Estimated by a model fitted to DFT

cubic TiW(110) [bcc (110)]/MgCu2-type NdPt2(110) was studied in ML-estimated r²SCAN+rVV10, where its work of separation per unit area equals 4.02 J m⁻².

orthorhombic perovskite NdScO3(100)/cubic LiBr(100) was studied in ML-estimated r²SCAN+rVV10, where its work of separation per unit area equals 0.67 J m⁻².

an Au(001) coating on KCl(001) was studied in ML-estimated r²SCAN+rVV10 (remark: this method failed a lab check: a work of adhesion's change between two substrates), where its interface separation energy equals 0.42 J m⁻².

a CuPd(110) coating on RuB2(210) was studied in ML-estimated r²SCAN+rVV10 (remark: this method has passed no lab check, and failed one on pairs that react), where its interface separation energy equals 3.45 J m⁻².

tetragonal Ta2Ni(110)/rhombohedral B13C2(0001) was studied in ML-estimated r²SCAN+rVV10, where its work of separation per unit area equals 5.25 J m⁻².

Within ML-estimated r²SCAN+rVV10, orthorhombic LaScO3(100)/orthorhombic HfGeTe4(010) is found to have a work of separation per unit area of 0.42 J m⁻².

Within ML-estimated r²SCAN+rVV10, bct In(101)/monoclinic CoGe(110) is found to have a work of separation per unit area of 2.4 J m⁻².

Within ML-estimated r²SCAN+rVV10, hexagonal Nd(0001)/hexagonal GaN(10-10) (remark: this method failed a lab check: work of separation) is found to have a work of separation per unit area of 2.6 J m⁻².

Within ML-estimated r²SCAN+rVV10, Cmcm TiSi2(021) on Pm-3m NbIr3(110) is found to have a work of separation per unit area of 5.36 J m⁻².

Within ML-estimated r²SCAN+rVV10, Fe2P-type Pd2Si(10-10)/hexagonal AlN(11-20) (remark: this method failed a lab check: work of separation) is found to have a work of separation per unit area of 1.97 J m⁻².

a Pt(111) coating on W2C(111) was studied in ML-estimated r²SCAN+rVV10 (remark: this method has passed no lab check, and failed one on pairs that react), where its interface separation energy equals 4.32 J m⁻².

face-centered cubic Pt(110)/orthorhombic perovskite NaMgF3(001) was studied in ML-estimated r²SCAN+rVV10 (remark: this method failed a lab check: work of separation), where its work of separation per unit area equals 0.68 J m⁻².

Within ML-estimated r²SCAN+rVV10, cubic Cu3Au(100)/pyrochlore Gd2Ti2O7(100) (remark: this method failed a lab check: work of separation) is found to have a work of separation per unit area of 1.07 J m⁻².

Pm-3m NbRh3(111) on P6/mmm ZrB2(0001) was studied in ML-estimated r²SCAN+rVV10, where its work of separation per unit area equals 5.93 J m⁻².

cubic VH2(111)/CaCu5-type ThIr5(10-10) was studied in ML-estimated r²SCAN+rVV10, where its work of separation per unit area equals 3.13 J m⁻².

face-centered cubic Au(100)/cubic YPd3(111) was studied in ML-estimated r²SCAN+rVV10, where its work of separation per unit area equals 2.96 J m⁻².

Within ML-estimated r²SCAN+rVV10, hexagonal WN(10-12)/orthorhombic K2PtS2(011) (remark: this method failed a lab check: work of separation) is found to have a work of separation per unit area of 1.71 J m⁻².

Within ML-estimated r²SCAN+rVV10, cubic CsCl(100)/rhombohedral CuAlO2(01-12) is found to have a work of separation per unit area of 0.63 J m⁻².

Pm-3n V3Sn(100) on Pnma PtSi(100) was studied in ML-estimated r²SCAN+rVV10, where its work of separation per unit area equals 3.44 J m⁻².

Within ML-estimated r²SCAN+rVV10, monoclinic NbSb2(10-1)/tetragonal FeNi(100) is found to have a work of separation per unit area of 2.39 J m⁻².

L12 ThRh3(111)/rhombohedral LiCoO2(0001) was studied in ML-estimated r²SCAN+rVV10 (remark: this method failed a lab check: work of separation), where its work of separation per unit area equals 1.7 J m⁻².

Pnma NiGe(011) on Pmn21 AgCd2GaS4(110) was studied in ML-estimated r²SCAN+rVV10 (remark: this method failed a lab check: work of separation), where its work of separation per unit area equals 0.95 J m⁻².

tetragonal CuInS2(110)/cubic LaAlO3(110) was studied in ML-estimated r²SCAN+rVV10, where its work of separation per unit area equals 1.3 J m⁻².

Within ML-estimated r²SCAN+rVV10, skutterudite IrAs3(110)/rhombohedral RbTmS2(10-14) is found to have a work of separation per unit area of 0.95 J m⁻².